ML-r2SCAN, against HSE06's band edges gives an O vacancy in Cd2TiLa2SiO9 (Cmc2_1, No. 36) a defect's deepest level, from the nearer band edge of 1.34 eV.
ML-r2SCAN, against HSE06's band edges gives interstitial Cl in B8PAs7 (F-43m, No. 216) a defect's deepest level, from the nearer band edge of 0.61 eV.
ML-r2SCAN, against HSE06's band edges predicts that interstitial H in Ga2Ge2O7 (C2/c, No. 15) has a defect's deepest level, from the nearer band edge of 0.51 eV.
ML-r2SCAN, against HSE06's band edges gives interstitial Na in WSc2O6 (P2_12_12_1, No. 19) a defect's deepest level, from the nearer band edge of 0.83 eV.